These calculated values have been blurred a little, so none is exact

Crystal  Space group  Case  Method  Remark  Result
zinc-blende AlAs  F-43m  vacancy of Al next to interstitial H  approximate HSE06 hybrid DFT  v_Al–H_i can rearrange into a lower defect; v_Al can rearrange into a lower defect  binding energy (neutral pair from neutral constituents, isolated defects minus complex) 3.03 eV
wurtzite GaN  -  vacancy–silicon defect pair (V_N–Si_Ga)  approximate HSE06 hybrid DFT  Si_Ga–v_N(+4) may not be converged  binding energy (Si_Ga⁺ + V_N³⁺ ⇌ (Si_Ga–V_N)⁴⁺, isolated defects minus complex) -1.08 eV
wurtzite AlN  P63mc  C on N's site next to Ca on Al's site  approximate HSE06 hybrid DFT  -  binding energy (C_N⁰ + Ca_Al⁻ ⇌ (C_N–Ca_Al)⁻, isolated defects minus complex) 0.68 eV
monoclinic ZrO₂  -  fluorine–silicon defect pair (Fᵢ–Si_Zr)  approximate HSE06 hybrid DFT  some electrons of Si_Zr–F_i(-3) may be the host's own; Si_Zr–F_i can rearrange into a lower defect; some electrons of Si_Zr(-2) may be the host's own; F_i can rearrange into a lower defect  binding energy (Si_Zr²⁻ + Fᵢ⁻ ⇌ (Si_Zr–Fᵢ)³⁻, isolated defects minus complex) -0.06 eV
beta-Ga₂O₃  C2/m  zinc–iron defect pair (Zn_Ga–Fe_Ga)  approximate HSE06 hybrid DFT  -  binding energy (Fe_Ga⁰ + Zn_Ga⁰ ⇌ (Fe_Ga–Zn_Ga)⁰, isolated defects minus complex) 0.03 eV
hexagonal SiC  P6₃mc  diffusion of interstitial palladium, 4H, neutral charge state  approximate r2SCAN meta-GGA  -  migration barrier in the (0 0 1) plane 1.09 eV
tetragonal GaInAs₂  P4̄m2  diffusion of interstitial potassium, ordered zinc-blende, 1+ charge state  approximate r2SCAN meta-GGA  -  barrier to long-range migration in three dimensions 1.2 eV
monoclinic ZrHfO₄  Pc  substitutional nitrogen impurity at the oxygen site (N_O), compositionally ordered alloy  approximate HSE06 hybrid DFT  -  (3+/2+) charge transition level above the VBM 1.7 eV
corundum (Al₂O₃)  -  silicon–chlorine defect pair (Si_Al–Cl_O)  approximate HSE06 hybrid DFT  Cl_O–Si_Al(-2) has rearranged away from the named sites; the host may rearrange around Cl_O–Si_Al(-2); the host may rearrange around Cl_O(-1)  binding energy (Cl_O⁻ + Si_Al⁻ ⇌ (Cl_O–Si_Al)²⁻, isolated defects minus complex) 2.38 eV
diamond cubic Si  Fd-3m  Ge on Si's site next to interstitial Cl  approximate HSE06 hybrid DFT  -  binding energy (Ge_Si⁰ + Clᵢ⁺ ⇌ (Ge_Si–Clᵢ)⁺, isolated defects minus complex) 0.22 eV
monoclinic HfO₂  P2₁/c  diffusion of interstitial silicon, monoclinic, 4+ charge state  approximate r2SCAN meta-GGA  -  migration barrier in the (1 0 0) plane 2.98 eV
YOF  R-3m  B migration by the interstitial mechanism, rhombohedral, charge +3  approximate r2SCAN meta-GGA  In r2SCAN a form with the displaced host atom further from the guest, or the host further rearranged, lies up to 0.2 eV below the lowest compact form; In r2SCAN the search met a form with two or more host atoms on other elements' sites, 1.2 eV under the path's top  migration barrier in the (0 0 1) plane 1.36 eV
orthorhombic NiSi  Pnma  nickel-vacancy-assisted migration of nickel-site molybdenum, orthorhombic  approximate r2SCAN meta-GGA  -  energy barrier for migration along [0 1 0] 2.08 eV
zircon-type ZrSiO₄  -  vacancy–phosphorus defect pair (V_Zr–P_Si)  approximate HSE06 hybrid DFT  the host may rearrange around P_Si–v_Zr(+1); P_Si–v_Zr can rearrange into a lower defect; the host may rearrange around v_Zr(0)  binding energy (P_Si⁺ + V_Zr⁰ ⇌ (P_Si–V_Zr)⁺, isolated defects minus complex) 0.62 eV
alpha-quartz SiO₂  -  tin–fluorine defect pair (Sn_Si–F_O)  approximate HSE06 hybrid DFT  the host may rearrange around F_O–Sn_Si(-1)  binding energy (F_O⁻ + Sn_Si⁰ ⇌ (F_O–Sn_Si)⁻, isolated defects minus complex) 2.71 eV
zinc-blende ZnSe  F-43m  Al on Zn's site next to a vacancy of Zn  approximate HSE06 hybrid DFT  -  binding energy (Al_Zn⁺ + V_Zn²⁻ ⇌ (Al_Zn–V_Zn)⁻, isolated defects minus complex) 0.79 eV
A-La₂O₃  -  vacancy–hafnium defect pair (V_La–Hf_La)  approximate HSE06 hybrid DFT  Hf_La–v_La(-4) may not be converged  (3-/4-) charge transition level above the VBM 5.2 eV
alpha-quartz GeO2  P3121  P on Ge's site next to a vacancy of Ge  approximate HSE06 hybrid DFT  the host may rearrange around P_Ge–v_Ge(0); P_Ge–v_Ge can rearrange into a lower defect; v_Ge can rearrange into a lower defect  binding energy (P_Ge⁺ + V_Ge⁻ ⇌ (P_Ge–V_Ge)⁰, isolated defects minus complex) 1.87 eV
hexagonal ZnO  P6₃mc  diffusion of interstitial calcium, wurtzite, 2+ charge state  approximate HSE06 hybrid DFT  In r2SCAN a form with the displaced host atom further from the guest, or the host further rearranged, lies up to 0.3 eV below the lowest compact form  migration barrier in the (0 0 1) plane 1.05 eV
c-BN  -  carbon–carbon defect pair (C_N–C_B)  approximate HSE06 hybrid DFT  -  binding energy (C_B⁺ + C_N⁰ ⇌ (C_B–C_N)⁺, isolated defects minus complex) 1.74 eV
β-Si₃N₄  -  substitutional titanium impurity at the silicon site (Ti_Si)  approximate HSE06 hybrid DFT  -  (0/-) charge transition level above the VBM 3.13 eV
rhombohedral AlLaO₃  -  vacancy–magnesium defect pair (V_O–Mg_Al)  approximate HSE06 hybrid DFT  -  binding energy (Mg_Al⁻ + V_O⁺ ⇌ (Mg_Al–V_O)⁰, isolated defects minus complex) 0.19 eV
rutile SnO2  P42/mnm  In on Sn's site next to Zn on Sn's site  approximate HSE06 hybrid DFT  the host may rearrange around In_Sn–Zn_Sn(-1)  binding energy (In_Sn⁻ + Zn_Sn⁰ ⇌ (In_Sn–Zn_Sn)⁻, isolated defects minus complex) 1.01 eV
anatase TiO2  I41/amd  N on O's site next to N on O's site  approximate HSE06 hybrid DFT  a level of N_O–N_O may be missing  (4+/2+) charge transition level above the VBM 2.35 eV
diamond-cubic Ge  Fd-3m  B on Ge's site next to a vacancy of Ge  approximate HSE06 hybrid DFT  -  binding energy (neutral pair from neutral constituents, isolated defects minus complex) 0.2 eV
bixbyite In₂O₃  Ia3̄  fluorine–gallium defect pair (Fᵢ–Ga_In)  approximate HSE06 hybrid DFT  Ga_In–F_i can rearrange into a lower defect  (0/-) charge transition level above the VBM 0.99 eV
zinc-blende GaP  F-43m  Cd on Ga's site next to Mg on Ga's site  approximate HSE06 hybrid DFT  -  (-/2-) charge transition level above the VBM -0.07 eV
2H-WS₂  P6₃/mmc  hydrogen–chlorine defect pair (Hᵢ–Cl_S)  approximate HSE06 hybrid DFT  -  binding energy (Cl_S⁺ + Hᵢ⁺ ⇌ (Cl_S–Hᵢ)²⁺, isolated defects minus complex) -0.55 eV